Neural-network predictions (not calculations):

Ge1 K2 O2 S1 (No. 12); ML-r2SCAN; conduction-band effective mass 0.45 m_0
Ge2 Mg1 Mn1 O7 (No. 35); ML-r2SCAN+U; conduction-band effective mass 1.48 m_0
Al1 F1 O4 S1 (No. 2); ML-r2SCAN; conduction-band effective mass 0.56 m_0
Au2 Ge2 S3 Se1 (No. 5); ML-r2SCAN; conduction-band effective mass 0.46 m_0